Estimates, from a fitted model

# ML-estimated room-temperature thermal conductivity [W/(m K)]; ML-estimated bulk modulus [gigapascals]; ML-estimated volume per atom [Å³]; ML-estimated formation enthalpy [eV/atom]; ML-estimated Debye temperature [kelvins]
MnSi2Ag16Te14 = 0.337, 41.0, 26, -0.18, 140
KTe2Sb = 0.80, 24.1, 35, -0.56, 163
Ti2P3Rh4 = 4.73, 206, 13.6, -1.01, 405
Ta0.97Re0.03 = 38.2, 204, 18.0, -0.04, 263
TbNbSe4 = 1.35, 62, 24, -1.34, 228
LaMo4Sb12 = 2.29, 92, 24, -0.24, 271
BGeTe3 = 1.63, 33.2, 27, -0.04, 188
HfNiSb = 11.0, 131, 17.4, -0.67, 284
Ag12Sb4O13 = 0.68, 46.4, 15.2, -0.73, 164
Pt(TeO4)2 = 12.9, 121, 12.0, -0.92, 429
Na2Cl2O = 1.17, 20.2, 20, -1.56, 254
Eu4Si2Se3O7 = 3.09, 106, 15.8, -2.91, 325
Cu3NbS3.66Se0.34 = 3.09, 44.3, 20, -0.70, 289
rhombohedral CsCd4N3 (R-3m) = 3.84, 66, 18.4, 0.21, 221
Yb4Ru3O12 = 3.68, 196, 11.7, -2.48, 439
AlVGa2 = 7.2, 116, 14.8, -0.24, 500